Sc₈Co₅ [P2₁/c], neutral scandium monovacancy, Sc-rich | ML-r²SCAN | E_f: 1.75 eV
SnSb₂O₇ [Cmmm], neutral oxygen monovacancy, O-rich | ML-r²SCAN | E_f: 3.07 eV
Y₁₈Zn₂Pd₆Au [P-1], neutral gold monovacancy, Au-rich | ML-r²SCAN | E_f: 2.90 eV
Mg₇C₂N₂ [P-4m2], neutral nitrogen monovacancy, N-rich | ML-r²SCAN | E_f: 3.33 eV
Rb₂Y₅Ag₃Ge₅O₂₀ [P-1], neutral oxygen monovacancy, O-rich | ML-r²SCAN | E_f: 3.25 eV
Zr5In3Ga [P63/mcm], neutral Ga vacancy, Ga-rich | ML-r²SCAN | E_f: 1.97 eV
In2TiS3 [P21/m], neutral S vacancy, S-rich | ML-r²SCAN | E_f: 2.16 eV
BeZnSe2 [R3m], neutral Be vacancy, Be-rich | ML-r2SCAN+rVV10 | E_f: 3.73 eV
YPtGe [Pnma], neutral Y vacancy, Y-rich | ML-r²SCAN | E_f: 3.98 eV
Gd₂MgO₄ [Fd-3m], neutral oxygen monovacancy, O-rich | ML-r2SCAN+rVV10 | E_f: 6.84 eV
YSc2SnC [P4/mmm], neutral Y vacancy, Y-rich | ML-r²SCAN | E_f: 2.23 eV
Sc6C4S [Cmcm], neutral C vacancy, C-rich | ML-r²SCAN | E_f: 1.04 eV
Er4Ta3AlFe3Co [Cmm2], neutral Al vacancy, Al-rich | ML-r²SCAN | E_f: 3.00 eV
Sm₂Cu₂Tl [P4/mbm], neutral samarium monovacancy, Sm-rich | ML-r²SCAN | E_f: 2.66 eV
Na₄PaU₃N₈ [R-3m], neutral nitrogen monovacancy, N-rich | ML-r²SCAN | E_f: 3.42 eV
BaIn₂SiS₆ [P1], neutral sulfur monovacancy, S-rich | ML-r²SCAN | E_f: 1.82 eV
Mn2VNiAs4Pd6 [Pmn21], neutral Mn vacancy, Mn-rich | ML-r²SCAN | E_f: 1.13 eV
Sr₂Ga₃Si [P-6m2], neutral strontium monovacancy, Sr-rich | ML-r²SCAN | E_f: 3.14 eV
Cs₂NaZrTeI₅ [I4], neutral iodine monovacancy, I-rich | ML-r2SCAN+rVV10 | E_f: 2.81 eV
LaScIn4 [Cmcm], neutral In vacancy, In-rich | ML-r²SCAN | E_f: 1.01 eV
Cr₄GeN₃ [P6₃/mmc], neutral nitrogen monovacancy, N-rich | ML-r²SCAN | E_f: 1.58 eV
Fe₄Al₂GeSi [P1], neutral germanium monovacancy, Ge-rich | ML-r²SCAN | E_f: 1.20 eV
SrLa₃Cr₂Ir₂O₁₂ [P1], neutral oxygen monovacancy, O-rich | ML-r²SCAN | E_f: 3.96 eV
BaLa₂Pt [R3m], neutral lanthanum monovacancy, La-rich | ML-r²SCAN | E_f: 1.84 eV
Ba2TaO4 [I4/mmm], neutral O vacancy, O-rich | ML-r²SCAN | E_f: 6.28 eV
Pd₃Ca₃Ga₂ [Pmmm], neutral gallium monovacancy, Ga-rich | ML-r²SCAN | E_f: 1.36 eV
Ti₆CoGe₂ [P-62m], neutral titanium monovacancy, Ti-rich | ML-r²SCAN | E_f: 2.48 eV
Ge₂N [I4₁/amd], neutral germanium monovacancy, Ge-rich | ML-r²SCAN | E_f: -0.09 eV
Zr₄ON [I4₁md], neutral nitrogen monovacancy, N-rich | ML-r²SCAN | E_f: 4.02 eV
MgSn12Ge7Te14S10 [R3], neutral Te vacancy, Te-rich | ML-r2SCAN+rVV10 | E_f: 1.22 eV
Pd2TiO6 [P42/mnm], neutral O vacancy, O-rich | ML-r²SCAN | E_f: 1.78 eV
FeCo₅ [Cmmm], neutral iron monovacancy, Fe-rich | ML-r²SCAN | E_f: 2.07 eV